ML-r²SCAN predicts that the (114) surface of Pt7SbP2 in I4/mmm has a surface energy σ of 0.89 J m⁻². ML-PBEsol gives a Sc3PtIn2(131) slab in Cmmm a surface energy σ of 1.19 J m⁻². ML-r2SCAN+rVV10 gives a KDySe2(10-14) slab in R-3m a surface energy σ of 0.49 J m⁻². ML-r2SCAN+rVV10 gives a PrMg7Sn7P2Pt14(21-30) slab in P-6m2 a surface energy σ of 1.40 J m⁻².